ML-r2SCAN gives La15YIn4 (C2/m) a resistivity at 300 K of 188 μΩ cm.
ML-r2SCAN predicts that lanthanum thulium zirconium nitride (LaTm3ZrN5) (P6/mmm) has a resistivity at 300 K of 36.4 μΩ cm.
ML-PBEsol predicts that Er2C2Te (P-3) has a resistivity at 300 K of 47 μΩ cm.
ML-r2SCAN gives SnCu2In (Fm-3m) a resistivity at 300 K of 8.8 μΩ cm.